- UGeO in Pmn2₁: ML-r2SCAN Drude plasma energy ħΩ_p 1.64 eV
- AuMnTiP(106) surface in Amm2: ML-r2SCAN+rVV10 WF 4.39 eV
- amorphous Ta51Ge49 oxide: ML-r2SCAN+rVV10 (remark: a learned potential made the glass) energy of formation ΔE_f -2.43 eV per atom
- GaPr₂ in Pnma: ML-r2SCAN+rVV10 modulus of rigidity (G) 19.5 GPa
- CuV2Sb4 in Cm: ML-r2SCAN predicted band gap 0.00 eV
- V₃LaO₉(112̄2) surface in P6̄2m, from the bulk band edges: ML-r2SCAN ionization potential (IP) 8.28 eV
- Sn₃InIr₂Ca₂ in Cm: ML-r2SCAN modulus of rigidity (G) 40.8 GPa
- amorphous Ge₃₉S₄₈Te₁₃: ML-r2SCAN (remark: a learned potential made the glass) static dielectric constant 11.6
- GaAcO₃(011̄2) surface in R3̄c: ML-r2SCAN specific surface energy 1.38 J/m2
- amorphous Ta₀.₆Y₀.₂₇Ti₀.₁₃O₂.₁₆₅: ML-r2SCAN+rVV10 (remark: a learned potential made the glass) energy of formation ΔE_f -3.31 eV per atom
- In₀.₀₆₂₅Al₀.₉₃₇₅N–In₀.₁₂₅Al₀.₈₇₅N heterointerface, coherently strained to (101̄0)-oriented In₀.₁₂₅Al₀.₈₇₅N: ML-HSE06+SOC (remark: this method failed a lab check) band offset VBM(In₀.₀₆₂₅Al₀.₉₃₇₅N) − VBM(In₀.₁₂₅Al₀.₈₇₅N) -0.18 eV
- SiPF₇ in P1: ML-r2SCAN+rVV10 conduction-band effective mass 2.50 m_0
- In₂NbSc₂ in C2/m: ML-r2SCAN Drude plasma energy ħΩ_p 2.42 eV
- ZnCa₇Ba₈S₁₆ in C2: ML-r2SCAN predicted band gap 2.61 eV
- RuAl/AlN(0001) stack: ML-r2SCAN with HSE06 band edges (remark: this method failed a lab check) Schottky barrier height for electrons 2.88 eV
- SrScBiPdRu2 in P4/m, (312) surface: ML-r2SCAN+rVV10 specific surface energy 1.34 J/m2
- non-crystalline 58.3SiO2·14.3B2O3·27.4GeO2: ML-r2SCAN (remark: a learned potential made the glass) static dielectric constant 4.11
- Sb(0001)–1L ZrSe₂ interface: ML-r2SCAN+rVV10 with HSE06 band edges (remark: this method failed a lab check) Schottky barrier height for electrons 0.21 eV
- In₀.₈₁₂₅Ga₀.₁₈₇₅As₀.₁₈₇₅P₀.₈₁₂₅–In₀.₀₆₂₅Al₀.₉₃₇₅As₀.₈₁₂₅Sb₀.₁₈₇₅ heterointerface, coherently strained to (001)-oriented InP: ML-HSE06+SOC (remark: this method failed a lab check) band offset VBM(In₀.₈₁₂₅Ga₀.₁₈₇₅As₀.₁₈₇₅P₀.₈₁₂₅) − VBM(In₀.₀₆₂₅Al₀.₉₃₇₅As₀.₈₁₂₅Sb₀.₁₈₇₅) -0.13 eV
- Pd3Sc on amorphous SiO2: ML-r2SCAN (remark: a learned potential made the glass; this method failed a lab check) effective work function 4.23 eV
- Ga₉Al₂Ca₅Sb in P1: ML-r2SCAN predicted band gap 0.00 eV
- amorphous Ca₇₁Ni₂₄O₅ (density 2.220 g/cm³): ML-r2SCAN+rVV10 (remark: a learned potential made the glass) energy of formation ΔE_f -0.15 eV per atom
- MgCaSi₂O₆ in C2/c, F substitutional on O: ML-HSE06 (remark: further charges may be stable) charge-state transition level (0/-) referenced to the VBM 5.85 eV
- RuAl(110) on BiOCl(001): ML-r2SCAN+rVV10 with HSE06 band edges Schottky barrier height for electrons -0.11 eV